Machine-learning estimates

Calculations on HfMo on amorphous HfSiO4 with ML-DFT-r2SCAN (remark: a learned potential made the glass) yield a work of adhesion W_ad for rigid separation of 2.7 J/m2.
With ML-DFT-r2SCAN, we obtain for crystalline TcW on an a-Al2O3 substrate (remark: a learned potential made the glass) a work of adhesion W_ad for rigid separation of 2.3 J/m2.
Calculations on largely disordered LuCo on an a-HfSiO4 substrate, with 2 interfacial O atoms per nm² with ML-DFT-r2SCAN (remark: a learned potential made the glass) yield a work of adhesion W_ad for rigid separation of 3.2 J/m2.
With ML-DFT-r2SCAN, we obtain for crystalline Mo3TaC4 on amorphous ZrO2 (remark: a learned potential made the glass) a work of adhesion W_ad for rigid separation of 1.6 J/m2.
With ML-DFT-r2SCAN, we obtain for crystalline Nb3Ir on an a-Al2O3 substrate, with 7 interfacial O atoms per nm² (remark: a learned potential made the glass) a work of adhesion W_ad for rigid separation of 2.4 J/m2.
Calculations on crystalline ZrMoN2 on an a-SiO2 substrate with ML-DFT-r2SCAN (remark: a learned potential made the glass) yield a work of adhesion W_ad for rigid separation of 1.4 J/m2.
Calculations on OsCu on amorphous HfO2 with ML-DFT-r2SCAN (remark: a learned potential made the glass) yield a work of adhesion W_ad for rigid separation of 1.6 J/m2.
Calculations on crystalline W3TiC4 on amorphous SiO2 with ML-DFT-r2SCAN (remark: a learned potential made the glass) yield a work of adhesion W_ad for rigid separation of 0.6 J/m2.
Calculations on Ca3Ag on an a-ZrO2 substrate with ML-DFT-r2SCAN (remark: a learned potential made the glass) yield a work of adhesion W_ad for rigid separation of 3.2 J/m2.
Calculations on Co3Mo on amorphous Al2O3 with ML-DFT-r2SCAN (remark: a learned potential made the glass) yield a work of adhesion W_ad for rigid separation of 1.8 J/m2.
Calculations on WPt on an a-Al2O3 substrate with ML-DFT-r2SCAN (remark: a learned potential made the glass) yield a work of adhesion W_ad for rigid separation of 1.8 J/m2.
With ML-DFT-r2SCAN, we obtain for Pt3Mo on an a-Al2O3 substrate, with 4.5 interfacial O atoms per nm² (remark: a learned potential made the glass) a work of adhesion W_ad for rigid separation of 2.2 J/m2.
Calculations on Ca3Sn on an a-HfO2 substrate with ML-DFT-r2SCAN (remark: a learned potential made the glass) yield a work of adhesion W_ad for rigid separation of 2.8 J/m2.
Calculations on crystalline Pd on an a-Al2O3 substrate with ML-DFT-r2SCAN (remark: a learned potential made the glass) yield a work of adhesion W_ad for rigid separation of 1.0 J/m2.
With ML-DFT-r2SCAN, we obtain for Zn3Cd on an a-HfO2 substrate, with 7 interfacial O atoms per nm² (remark: a learned potential made the glass) a work of adhesion W_ad for rigid separation of 3.4 J/m2.
With ML-DFT-r2SCAN, we obtain for Fe3Bi on an a-SiO2 substrate (remark: a learned potential made the glass) a work of adhesion W_ad for rigid separation of 0.0 J/m2.
Calculations on Sn3Be on an a-ZrO2 substrate with ML-DFT-r2SCAN (remark: a learned potential made the glass) yield a work of adhesion W_ad for rigid separation of 1.3 J/m2.
With ML-DFT-r2SCAN, we obtain for crystalline Ti3MoN4 on amorphous Al2O3 with 2 O/nm² between them (remark: a learned potential made the glass) a work of adhesion W_ad for rigid separation of 2.7 J/m2.
Calculations on Os3Sr on amorphous SiO2 with ML-DFT-r2SCAN (remark: a learned potential made the glass) yield a work of adhesion W_ad for rigid separation of 1.8 J/m2.
With ML-DFT-r2SCAN, we obtain for crystalline Ru3C on an a-Al2O3 substrate (remark: a learned potential made the glass) a work of adhesion W_ad for rigid separation of 1.3 J/m2.
With ML-DFT-r2SCAN, we obtain for Sr3Ta on an a-Al2O3 substrate (remark: a learned potential made the glass) a work of adhesion W_ad for rigid separation of 2.6 J/m2.
Calculations on Y on amorphous Al2O3 with ML-DFT-r2SCAN (remark: a learned potential made the glass) yield a work of adhesion W_ad for rigid separation of 4.1 J/m2.
With ML-DFT-r2SCAN, we obtain for Ta3Au on an a-SiO2 substrate (remark: a learned potential made the glass) a work of adhesion W_ad for rigid separation of 1.2 J/m2.
Calculations on Cu3Tc on an a-HfSiO4 substrate, with 7 interfacial O atoms per nm² with ML-DFT-r2SCAN (remark: a learned potential made the glass) yield a work of adhesion W_ad for rigid separation of 1.7 J/m2.
With ML-DFT-r2SCAN, we obtain for largely disordered BeTi on an a-Al2O3 substrate (remark: a learned potential made the glass) a work of adhesion W_ad for rigid separation of 4.0 J/m2.
With ML-DFT-r2SCAN, we obtain for largely disordered CuTi on an a-HfSiO4 substrate, with 2 interfacial O atoms per nm² (remark: a learned potential made the glass) a work of adhesion W_ad for rigid separation of 2.6 J/m2.
With ML-DFT-r2SCAN, we obtain for Be on an a-ZrO2 substrate, with 7 interfacial O atoms per nm² (remark: a learned potential made the glass) a work of adhesion W_ad for rigid separation of 3.5 J/m2.
Calculations on AlV on an a-HfSiO4 substrate with ML-DFT-r2SCAN (remark: a learned potential made the glass) yield a work of adhesion W_ad for rigid separation of 1.1 J/m2.
Calculations on Sc3Ni on amorphous ZrO2 with ML-DFT-r2SCAN (remark: a learned potential made the glass) yield a work of adhesion W_ad for rigid separation of 4.6 J/m2.
With ML-DFT-r2SCAN, we obtain for crystalline Hf3TiN4 on an a-HfO2 substrate, with 7 interfacial O atoms per nm² (remark: a learned potential made the glass) a work of adhesion W_ad for rigid separation of 5.2 J/m2.
With ML-DFT-r2SCAN, we obtain for Ga3Ca on an a-HfO2 substrate (remark: a learned potential made the glass) a work of adhesion W_ad for rigid separation of 2.0 J/m2.
With ML-DFT-r2SCAN, we obtain for GaPb on an a-ZrO2 substrate, with 2 interfacial O atoms per nm² (remark: a learned potential made the glass) a work of adhesion W_ad for rigid separation of 1.5 J/m2.